Machine-learning estimates, not calculations

P63/mcm Hf5Si3(0001) on P63/mmc AuSn(0001) was studied in estimated r2SCAN+rVV10, where its work of separation W_sep equals 3.75 J/m².
Within estimated r2SCAN+rVV10, monoclinic ZnAs2(100)/normal spinel MgIn2S4(100) is found to have a work of separation W_sep of 0.9 J/m².
Within estimated r2SCAN+rVV10, orthorhombic SnS(100)/cubic perovskite RbCaF3(110) is found to have a work of separation W_sep of 0.37 J/m².
orthorhombic Ti6Ge5(010)/hexagonal Tb(0001) was studied in estimated r2SCAN+rVV10, where its work of separation W_sep equals 2.97 J/m².
Within estimated r2SCAN+rVV10, the La(111)–corundum-type Al2O3(0001) interface (remark: this method failed a lab check: a work of adhesion's change between two substrates) is found to have a work of separation W_sep of 1.9 J/m².
orthorhombic ZrPtGe(001)/hexagonal WSe2(0001) was studied in estimated r2SCAN+rVV10 (remark: this method failed a lab check: work of separation), where its work of separation W_sep equals 0.64 J/m².
Within estimated r2SCAN+rVV10, hexagonal Zr3Al3C5(0001)/trigonal La2O3(0001) (remark: this method failed a lab check: work of separation) is found to have a work of separation W_sep of 1.58 J/m².
Within estimated r2SCAN+rVV10, Pm-3m LiTl(110) on P63/m Nb3S4(10-10) is found to have a work of separation W_sep of 1.39 J/m².
cubic ScSb(100)/orthorhombic Cr3C2(100) was studied in estimated r2SCAN+rVV10, where its work of separation W_sep equals 2.68 J/m².
Within estimated r2SCAN+rVV10, P4/nmm TaMoN(001) on F-43m GaSb(100) (remark: this method failed a lab check: work of separation) is found to have a work of separation W_sep of 1.3 J/m².
cubic Co2MnGa(100)/tetragonal SrS2(112) was studied in estimated r2SCAN+rVV10 (remark: this method failed a lab check: work of separation), where its work of separation W_sep equals 2.09 J/m².
I41/amd WB(001) on Cmmm BiTi8O7(010) was studied in estimated r2SCAN+rVV10, where its work of separation W_sep equals 2.73 J/m².
Pm-3m PrCd(100) on I4/mcm Hf2Ge(112) was studied in estimated r2SCAN+rVV10, where its work of separation W_sep equals 2.69 J/m².
body-centered cubic Li(111)/hexagonal Al5C3N(0001) was studied in estimated r2SCAN+rVV10 (remark: this method failed a lab check: work of separation), where its work of separation W_sep equals 0.85 J/m².
Fm-3m Co2FeAl(110) on Pm-3m ScAl3(111) was studied in estimated r2SCAN+rVV10, where its work of separation W_sep equals 3.47 J/m².
monoclinic Pd5B2(100)/HfO2(010) (Pbca) was studied in estimated r2SCAN+rVV10 (remark: this method failed a lab check: work of separation), where its work of separation W_sep equals 1.66 J/m².
Im-3m Li(110) on P3121 GeO2(10-11) was studied in estimated r2SCAN+rVV10 (remark: this method failed a lab check: work of separation), where its work of separation W_sep equals 3.3 J/m².
Within estimated r2SCAN+rVV10, fcc Cu(110)/cubic LaMg2(110) is found to have a work of separation W_sep of 2.68 J/m².
Fm-3m Co2MnGa(110) on Cmce CoGe2(111) was studied in estimated r2SCAN+rVV10, where its work of separation W_sep equals 3.07 J/m².
Within estimated r2SCAN+rVV10, oP10-CrB4(101)/ε-Ni3N(0001) is found to have a work of separation W_sep of 4.28 J/m².
Within estimated r2SCAN+rVV10, Rh(001) on ScN(001) (rock salt structure) (remark: this method failed its lab check) is found to have a work of separation W_sep of 2.55 J/m².
Within estimated r2SCAN+rVV10, orthorhombic Pd2B(010)/zircon-type YVO4(100) (remark: this method failed a lab check: work of separation) is found to have a work of separation W_sep of 0.73 J/m².
the Zr(0001)–O-terminated PtCoO2(01−11) interface was studied in estimated r2SCAN+rVV10 (remark: this method has passed no lab check, and failed one on pairs that react), where its work of separation W_sep equals 4.93 J/m².
Within estimated r2SCAN+rVV10, body-centered cubic Na(110)/tetragonal Pt2Si(100) is found to have a work of separation W_sep of 2 J/m².